These calculated values have been blurred a little, so none is exact.

Going by approximate HSE06+SOC, the valence band offset of In0.75Ga0.25As0.1875P0.8125 with respect to GaAs for In0.75Ga0.25As0.1875P0.8125/GaAs on GaAs(001) should be -0.13 eV.
Our approximate r2SCAN+rVV10 with HSE06 band edges estimate of the conduction band offset of HfO2 with respect to K2O for HfO2(111) [Fm-3m] on K2O(111) [Fm-3m] is about -1.73 eV.
Next is the complex formed by an As antisite on the Ga site and a Cu-for-Ga substitution in zinc-blende AsGa, where approximate HSE06 puts the complex binding energy ((As_Ga-Cu_Ga)^{0} from As_Ga^{+1} + Cu_Ga^{-1}, positive = bound) at 1.3 eV.
The predicted valence band offset of PtTeS with respect to SnSe2 for monolayer SnSe2 stacked on monolayer PtTeS (remark: this method failed a lab check: barrier for holes), using approximate r2SCAN+rVV10 with HSE06 band edges, is about 0.08 eV.
Checked the approximate r2SCAN+rVV10 with HSE06 band edges valence band offset of WSTe with respect to Mo0.25W0.75S2 for monolayer Mo0.25W0.75S2 stacked on monolayer WSTe (remark: this method failed a lab check: barrier for holes) and got 1.7 eV.
